| Crystal | Symmetry | System | Method | Remark | Result |
|---|---|---|---|---|---|
| rhombohedral NiZrB2O6 (0001) | #148 | - | ML-r2SCAN+U | - | surface energy γ 1.12 J/m² |
| amorphous Al13Ge10As21Se56 | - | - | an ML model of a learned potential | - | mass density 4.11 g/cm^3 |
| Pt(001) coating on NaCl(001) | - | - | ML-r2SCAN+rVV10 | this method failed a lab check | reversible work per unit area to separate the interface into two free surfaces 0.58 J/m² |
| monoclinic VTl7PaI27 (1 0 0) | #4 | from the bulk band edges | ML-r2SCAN+U+rVV10 | - | ionisation energy 6.34 eV |